1. CrMoPt2Rh2 (P-1): ML-r²SCAN shear modulus μ 119 GPa